1. tetragonal CrSrLi3N3 [I-4]: ML-r²SCAN formation enthalpy -0.77 eV atom⁻¹
2. monoclinic ordered Ga0.75Al0.25N [Cm], interchange of one Al atom and one Ga atom, charge: 0: ML-r²SCAN E_f (close antisite pair) -0.11 eV
3. cubic KBr (110)/cubic Si (100) heterojunction, lattice match 3: ML-r2SCAN+rVV10 with HSE06 band edges valence band discontinuity ΔE_v (positive if higher in the film) -3.31 eV
4. monoclinic VTlCsS3 [C2/m], T/K = 300: ML-r2SCAN+rVV10 lattice contribution to thermal conductivity in the isotopically pure limit 0.55 W m⁻¹ K⁻¹
5. tetragonal AlCo5Si2 [P4/mmm]: ML-r²SCAN K_0 224 GPa
6. trigonal Sr10V6O24Te [P-3]: ML-r²SCAN conduction-band effective mass 14.4 m_e
7. YFe2B2 [I4/mmm], B and Fe on each other's sites, charge: 0: ML-r²SCAN E_f (close antisite pair) 2.92 eV
8. trigonal MoCrSrO6 [P312]: ML-r²SCAN K_0 104 GPa
9. amorphous Si0.75Ta0.25O1.599N0.351: an ML model of a learned potential dens. 3.69 g/cm^3
10. orthorhombic ZnAg6Ge [Pmm2]: ML-r²SCAN formation enthalpy 0.06 eV atom⁻¹
11. triclinic Eu2SiO7C [P-1]: ML-HSE predicted band gap 2.57 eV
12. PdCuZn4 [C2/m], (010) surface: ML-r²SCAN work function φ 4.65 eV
13. monoclinic AlLaSe3 [C2/m]: ML-r2SCAN+rVV10 (remark: without LO-TO splitting) ω_max(Γ) 409 1/cm
14. SrWO4 [I41/a], Ta on W's site: ML-DD-RSH-CAM (remark: further charges may be stable) (-/0) thermodynamic transition level above the valence band edge 2.92 eV
15. Ta2GeSe4 homobilayer: ML-r2SCAN+rVV10 (remark: this method failed a lab check) W_sep 0.345 J/m2
16. GaB3As2P2 [P21]: ML-r2SCAN and r2SCAN+rVV10 clamped-ion dielectric permittivity ε(∞) 10.2